Surrogate-model predictions (not simulated directly).

amorphous Sb71Ta29 oxide; ML-r2SCAN (remark: a learned potential made the glass); formation energy: -2.1 eV atom⁻¹
amorphous Al37As34Sr29 oxynitride with 12% N; ML-r2SCAN (remark: a learned potential made the glass); formation energy: -2.6 eV atom⁻¹
a-Ge21Se51Si28; ML-r2SCAN+D3 (remark: a learned potential made the glass); formation energy: -0.2 eV atom⁻¹
amorphous Te15As11Ga11S63; ML-r2SCAN+D3 (remark: a learned potential made the glass); formation energy: -0.2 eV atom⁻¹
amorphous 64.4SiO2-13Y2O3-16.9MgO-5.6TiO2 (mol%); ML-r2SCAN (remark: a learned potential made the glass); formation energy: -3.1 eV atom⁻¹
a-Sb11As11Se56Te22; ML-r2SCAN+D3 (remark: a learned potential made the glass); formation energy: 0.0 eV atom⁻¹
amorphous 33.1Ta2O5-52.9SiO2-14Al2O3 (mol%); ML-r2SCAN (remark: a learned potential made the glass); formation energy: -3.0 eV atom⁻¹
a-Ge25S75; ML-r2SCAN+D3 (remark: a learned potential made the glass); formation energy: -0.2 eV atom⁻¹